YSi3N5 (space group P212121, No. 19) was studied in ML-r²SCAN, where its max. thickness-mode k² equals 1.47 %.
Within ML-r2SCAN+rVV10 and r2SCAN, TiTl2Ag2SeS5 (space group P42, No. 77) is found to have a max. thickness-mode k² of 1.02 %.